Q: What does ML-r2SCAN give for ErLu2Al3O9 [No. 2]?
A: The Tr(κ_L)/3 of the isotopically pure material at 300 K (BTE, r2SCAN functional) is 5.4 W m-1 K-1.